# ML estimates for known or invented materials

ML-r²SCAN run on Al2Ni2Ag2As (Cmmm) finished: mean interband ε2 from 800 to 2500 nm = 31
ML-r²SCAN run on OFe3 (Fm-3m) finished: universal anisotropy index = 1.5
ML-r²SCAN run on YbHf12 (Fm-3m) finished: reflectance (550 nm) = 52 %
ML-r²SCAN run on Ir7Ge (P2_1/c) finished: magnetisation = 0.03 T
ML-r2SCAN+U shifted to the HSE06 gap run on Ca2BiGdO6 (Fm-3m) finished: predicted onset above band gap = 0.53 eV
ML-r2SCAN with spin–orbit coupling run on Si12H16CuBF4N4O2 (P-4) finished: valence spin splitting coefficient α = 0.068 eV Å
ML-r2SCAN+rVV10 run on BaCaMgAsSb (Cmc2_1) finished: hydrostatic bulk modulus = 39 GPa
ML-r²SCAN run on SrSc2O3 (P4/mmm) finished: interband ε2 (1 eV) = 10
ML-r²SCAN run on SnV2O7 (P2_1), at 300 K finished: frequency below which heat is carried (90%) = 310 cm-1
ML-r²SCAN run on Ca7Cr8N8 (P-4m2) finished: largest atomic moment = 2.4 μB
ML-r2SCAN+rVV10 with HSE06 band edges run on Sr2GeSe4 (Ama2), Pt on Ge's site, in the growth that favours it most (remark: further charges may be stable) finished: formation energy with Fermi level at valence band top (charge +2) = 0.7 eV
ML-r2SCAN shifted to the HSE06 gap run on Lu2OSe2 (Cmc21) finished: onset of direct absorption at 1 per μm = 3.3 eV
ML-r²SCAN run on HZnN (F-43m), at 300 K finished: lattice thermal conductivity = 20 W/(m K)
ML-r²SCAN run on CuIrRhS4 (P4/mmm) finished: interband ε2 (5 eV) = 6.5
ML-r²SCAN run on Ta3Nb2Te (C2/m) finished: density = 12 g/cm³
ML-r²SCAN run on CuPdCr4Se8 (F-43m) finished: spin polarisation of current = 2 %